ML estimates for materials that may not exist:

an ML model of a dielectric-dependent hybrid + SOC predicts that the β-Al0.5In0.25Ga1.25O3–β-Al1.5In0.25Ga0.25O3 heterointerface, strained to β-Al1.25In0.25Ga0.5O3 (−201) (remark: this method failed a lab check) has a CBM of β-Al1.5In0.25Ga0.25O3 relative to β-Al0.5In0.25Ga1.25O3 of 0.7 eV.
ML-r2SCAN with HSE06 band edges predicts that P_Si in SnNaKSi3As6 (space group C2/c) (remark: further charges may be stable) has a charge-state transition level (+/0) referenced to the VBM of 1.0 eV.
ML-r2SCAN+rVV10 predicts that a (21-30) slab of intermetallic HfCu2 (space group P63/mcm) has a workfunction of 4.2 eV.
ML-r2SCAN gives ZnLa2S4 (space group Fd-3m) (at 300 K) a lattice thermal conductivity κl in the absence of isotopic disorder of 2.9 W/(m K).